Predictions of a model fitted to DFT for possibly hypothetical materials (not calculations):

Sr2Au3In2 (Cmcm) was studied in ML-r²SCAN, where its heat of formation equals -0.69 eV atom⁻¹.
Pnma Cs2S(100) on P63/mmc BN(0001), fit 2 was studied in ML-r²SCAN+rVV10 with HSE06 band edges, where its band offset VBM(Cs2S) − VBM(BN) equals 3.67 eV.
Within ML-PBEsol, Gd2AlO2 (I4/mmm) is found to have a bulk resistivity at room temperature of 42.9 μΩ cm.
PbZnPdF6 (P312) was studied in ML-HSE06, where its estimated band gap equals 3.80 eV.
Within ML-r²SCAN+rVV10, R-3 ZnGeO3(0001) on Fm-3m HfO2(111) (remark: this method failed a lab check) is found to have an ideal work of separation (W_sep) of 0.82 J/m².
Within ML-r²SCAN+rVV10, Si–Nb–O glass (25.4 at.% Si, 6.8 at.% Nb and 67.8 at.% O) (remark: a learned potential made the glass) is found to have a mass density (ρ) of 2.63 g/cm³.
Ti2In5 on CdSe(0001) was studied in ML-r²SCAN with HSE06 band edges (remark: this method failed a lab check), where its Schottky barrier to the conduction band equals -0.30 eV.
amorphous Si66La19B15 oxide was studied in ML-r²SCAN+rVV10 (remark: a learned potential made the glass), where its elastic modulus equals 59 GPa.
Within ML-r²SCAN+D4, Hg3N2Sb2 (R3m) is found to have a bulk modulus K of 30.4 GPa.
Within ML-r²SCAN, ordered KTe0.5Se1.5 (I4/m) is found to have an ion-clamped dielectric constant of 5.14.
Within ML-r²SCAN, Na2CdGeO4 (Pmn2_1) (remark: without LO-TO splitting) is found to have a top zone-centre optical mode of 739 cm⁻¹.
Within an ML model of a learned potential, SiTeSeS glass (atomic ratio Si:Te:Se:S = 21:37:30:12) is found to have a mass density (ρ) of 3.88 g/cm³.
Within ML-r²SCAN+rVV10 with HSE06 band edges, Sb(0001) on La2O3(0001) (A-type sesquioxide structure) is found to have a Schottky barrier to the conduction band of 3.14 eV.
Within ML-r²SCAN+rVV10, monolayer α-In2Se3 (tetrahedral In down) on Cu(100) is found to have a rigid work of separation of 0.85 J/m².
Within ML-HSE06, the (010) surface of Sr(ClO3)2·2H2O (P2_1/c) (from the bulk band edges) is found to have an ionization potential (IP) of 8.62 eV.
The Ga–Zr antisite pair in Zr4ZnGa (I422) (charge: 0) was studied in ML-r²SCAN, where its site-exchange energy for two neighboring atoms equals 1.69 eV.
The (011) surface of Ba4SnS2 (Cmcm) was studied in ML-r²SCAN, where its specific surface energy equals 0.45 J/m².
AgMg(110) on TiO2-ended SrTiO3(001) (cubic perovskite structure) was studied in ML-r²SCAN+rVV10 with HSE06 band edges, where its Schottky barrier to the conduction band equals 0.06 eV.
the junction between β-In0.5Al1.5O3 and β-In0.5Al0.5GaO3 grown on β-Ga2O3(001) was studied in an ML model of a dielectric-dependent hybrid+SOC (remark: this method failed a lab check), where its band offset CBM(β-Al0.5In0.5GaO3) − CBM(β-Al1.5In0.5O3) equals -0.83 eV.
NaPr2AgS4O16 (P-1) was studied in ML-r²SCAN, where its conduction-band effective mass equals 1.02 m₀.
a Re(0001)/SiO2(0001) (quartz structure) stack was studied in ML-r²SCAN+rVV10 (remark: this method failed a lab check), where its separation work equals 0.33 J/m².
Within ML-HSE06, As vacancy in NaZnSnAs (P212121) (remark: further charges may be stable) is found to have a transition level ε(+1/0) measured from the VBM of 0.35 eV.
Within ML-r²SCAN, the (100) surface of Zn2SnGeAs4 (I-4) is found to have a specific surface energy of 0.78 J/m².
Within ML-r²SCAN+rVV10, amorphous La93Ca7 oxide (remark: a learned potential made the glass) is found to have a mass density (ρ) of 6.01 g/cm³.